Approximate values: calculated results with some random noise added.

This section concerns tetragonal HgCdTe₂ (100) [zincblende (110)] on a trigonal SrMg₂N₂ (0001) substrate, whose work per unit area to separate the interface into two free surfaces in approximate r²SCAN+rVV10 is 0.59 J m-2.
Next is Cl on C's site next to Ti on Si's site in 4H-SiC (P63mc), where approximate DFT (r2SCAN) puts the pairing energy ((Cl_C–Ti_Si)⁺ from Cl_C⁺ + Ti_Si⁰, positive if bound) at 1.0 eV.
The short answer is that the approximate r²SCAN+rVV10 work per unit area to separate the interface into two free surfaces for silica (100) [I4̄2d] on a spinel magnesium scandium sulfide (100) substrate is about 2.7 J m-2.
With exchange and correlation described by approximate DFT (r2SCAN), the upper-bound migration barrier for 3D percolation for interstitial W (Wᵢ) diffusion in corundum Al₂O₃ (R3̄c, #167, 2+ charge state, unpaired electrons: 2) (remark: 1 of the search's elastic bands or relaxations gave no result, which could hide a lower path) is about 4.3 eV.
Applied to Pb in Au at 650 K, approximate DFT (r2SCAN) gives the segregation energy at the most favorable site as about -0.64 eV.
